Output of a DFT surrogate for materials that may not exist:

a Zr3Au/HfO2 gate stack was studied in ML-r²SCAN (remark: a learned potential made the glass; this method failed a lab check), where its EWF equals 3.5 eV.

Within ML-r²SCAN, BaLa on amorphous ZrO2 (remark: a learned potential made the glass; this method failed a lab check) is found to have an EWF of 3.5 eV.

a crystalline Zr3Au/SiO2 gate stack was studied in ML-r²SCAN (remark: a learned potential made the glass; this method failed a lab check), where its EWF equals 3.7 eV.

Within ML-r²SCAN, a Pd3Sr/ZrO2 gate stack (remark: a learned potential made the glass; this method failed a lab check) is found to have an EWF of 4.1 eV.

Within ML-r²SCAN, a crystalline W3TaN4/SiO2 gate stack (remark: a learned potential made the glass; this method failed a lab check) is found to have an EWF of 5.0 eV.

Within ML-r²SCAN, a CaTi/Al2O3 gate stack (remark: a learned potential made the glass; this method failed a lab check) is found to have an EWF of 3.3 eV.

Within ML-r²SCAN, a W3Ti/Al2O3 gate stack (remark: a learned potential made the glass; this method failed a lab check) is found to have an EWF of 3.9 eV.

a largely disordered Pb3Ru/Al2O3 gate stack was studied in ML-r²SCAN (remark: a learned potential made the glass; this method failed a lab check), where its EWF equals 4.0 eV.

a Lu3Y/ZrO2 gate stack was studied in ML-r²SCAN (remark: a learned potential made the glass; this method failed a lab check), where its EWF equals 3.6 eV.

Within ML-r²SCAN, a NiRh/Al2O3 gate stack, interfacial oxygen 2 nm⁻² (remark: a learned potential made the glass; this method failed a lab check) is found to have an EWF of 5.1 eV.

an Al3Ca/Al2O3 gate stack, interfacial oxygen 2 nm⁻² was studied in ML-r²SCAN (remark: a learned potential made the glass; this method failed a lab check), where its EWF equals 3.4 eV.

Within ML-r²SCAN, a crystalline Ni3Sn/HfO2 gate stack, interfacial oxygen 4.5 nm⁻² (remark: a learned potential made the glass; this method failed a lab check) is found to have an EWF of 5.2 eV.

Within ML-r²SCAN, a CoCu/ZrO2 gate stack (remark: a learned potential made the glass; this method failed a lab check) is found to have an EWF of 4.2 eV.

a crystalline Al/ZrO2 gate stack, interfacial oxygen 7 nm⁻² was studied in ML-r²SCAN (remark: a learned potential made the glass; this method failed a lab check), where its EWF equals 3.5 eV.

a Cu3Cr/SiO2 gate stack was studied in ML-r²SCAN (remark: a learned potential made the glass; this method failed a lab check), where its EWF equals 4.1 eV.

Within ML-r²SCAN, ReTa on amorphous ZrO2 (remark: a learned potential made the glass; this method failed a lab check) is found to have an EWF of 4.0 eV.